These calculated values have been blurred a little, so none is exact

approximate HSE06 gives aluminum replacing a hafnium atom in HfO2 in Pca21 a position of the 0/-1 level above the VBM of 0.25 eV.
approximate HSE06 predicts that scandium at an aluminum site paired with yttrium replacing an aluminum atom in 2H-AlN has a transition level above valence band (+1/0) of 0 eV.